{"compound": "tetragonal ordered Mg0.75Zn0.25Pt", "space_group": "I4mm", "method": "ML-DFT-r2SCAN", "absorption cross section per unit volume of a small sphere in water from 700 to 1350 nm [μm²/μm³]": 4.88}
{"compound": "rhombohedral In3Ir2", "space_group": "R-3", "method": "ML-DFT-r2SCAN", "absorption cross section per unit volume of a small sphere in water from 700 to 1350 nm [μm²/μm³]": 5.87}
{"compound": "monoclinic Ca3NiPt2", "space_group": "P2_1/m", "method": "ML-DFT-r2SCAN", "absorption cross section per unit volume of a small sphere in water from 700 to 1350 nm [μm²/μm³]": 6.69}
{"compound": "hexagonal SrPdLa", "space_group": "P-6m2", "method": "ML-DFT-r2SCAN", "absorption cross section per unit volume of a small sphere in water from 700 to 1350 nm [μm²/μm³]": 7.23}
{"compound": "Ti2Ga5Cu2Pt2Au", "space_group": "Cm", "method": "ML-DFT-r2SCAN", "absorption cross section per unit volume of a small sphere in water from 700 to 1350 nm [μm²/μm³]": 4.32}
{"compound": "hexagonal Zr2Ta2Ga", "space_group": "P6/mmm", "method": "ML-DFT-r2SCAN", "absorption cross section per unit volume of a small sphere in water from 700 to 1350 nm [μm²/μm³]": 4.14}
{"compound": "hexagonal Mg9Zn3Cr8Ge12", "space_group": "P-62m", "method": "ML-DFT-r2SCAN", "absorption cross section per unit volume of a small sphere in water from 700 to 1350 nm [μm²/μm³]": 3.82}
{"compound": "tetragonal TaMo8", "space_group": "I4/mmm", "method": "ML-DFT-r2SCAN", "absorption cross section per unit volume of a small sphere in water from 700 to 1350 nm [μm²/μm³]": 4.01}
{"compound": "tetragonal HfGaTa2Ge4", "space_group": "P4mm", "method": "ML-DFT-r2SCAN", "absorption cross section per unit volume of a small sphere in water from 700 to 1350 nm [μm²/μm³]": 4.19}
{"compound": "cubic Pd4Ru7Si6", "space_group": "Im-3m", "method": "ML-DFT-r2SCAN", "absorption cross section per unit volume of a small sphere in water from 700 to 1350 nm [μm²/μm³]": 4.40}
{"compound": "Ti3Ta3Ge4", "space_group": "Amm2", "method": "ML-DFT-r2SCAN", "absorption cross section per unit volume of a small sphere in water from 700 to 1350 nm [μm²/μm³]": 4.86}
{"compound": "cubic PdPtAgIn", "space_group": "F-43m", "method": "ML-DFT-r2SCAN", "absorption cross section per unit volume of a small sphere in water from 700 to 1350 nm [μm²/μm³]": 5.24}
{"compound": "tetragonal MgAg2Al2", "space_group": "I4/mmm", "method": "ML-DFT-r2SCAN", "absorption cross section per unit volume of a small sphere in water from 700 to 1350 nm [μm²/μm³]": 3.72}
{"compound": "orthorhombic Mg4NiSi", "space_group": "Cmce", "method": "ML-DFT-r2SCAN", "absorption cross section per unit volume of a small sphere in water from 700 to 1350 nm [μm²/μm³]": 4.18}
{"compound": "Mg3MnCu3Sb2Pd3", "space_group": "F-43m", "method": "ML-DFT-r2SCAN", "absorption cross section per unit volume of a small sphere in water from 700 to 1350 nm [μm²/μm³]": 7.71}
{"compound": "La2YAl4", "space_group": "Immm", "method": "ML-DFT-r2SCAN", "absorption cross section per unit volume of a small sphere in water from 700 to 1350 nm [μm²/μm³]": 5.77}
{"compound": "rhombohedral SrNi6Zn12", "space_group": "R-3m", "method": "ML-DFT-r2SCAN", "absorption cross section per unit volume of a small sphere in water from 700 to 1350 nm [μm²/μm³]": 4.91}
{"compound": "cubic Sc3Ga3B", "space_group": "Fd-3m", "method": "ML-DFT-r2SCAN", "absorption cross section per unit volume of a small sphere in water from 700 to 1350 nm [μm²/μm³]": 5.45}
{"compound": "orthorhombic Y3MgGa", "space_group": "Cmcm", "method": "ML-DFT-r2SCAN", "absorption cross section per unit volume of a small sphere in water from 700 to 1350 nm [μm²/μm³]": 5.33}
{"compound": "orthorhombic Sr2Ga6CuPt", "space_group": "Pmmn", "method": "ML-DFT-r2SCAN", "absorption cross section per unit volume of a small sphere in water from 700 to 1350 nm [μm²/μm³]": 4.69}
{"compound": "tetragonal Sc2TiIr3", "space_group": "P4/mmm", "method": "ML-DFT-r2SCAN", "absorption cross section per unit volume of a small sphere in water from 700 to 1350 nm [μm²/μm³]": 4.32}
{"compound": "hexagonal SmCuGe", "space_group": "P6_3/mmc", "method": "ML-DFT-r2SCAN", "absorption cross section per unit volume of a small sphere in water from 700 to 1350 nm [μm²/μm³]": 4.45}
{"compound": "RhIr3Ga2", "space_group": "P4/mmm", "method": "ML-DFT-r2SCAN", "absorption cross section per unit volume of a small sphere in water from 700 to 1350 nm [μm²/μm³]": 4.28}
{"compound": "Ti4ReRh3", "space_group": "P4/mmm", "method": "ML-DFT-r2SCAN", "absorption cross section per unit volume of a small sphere in water from 700 to 1350 nm [μm²/μm³]": 5.04}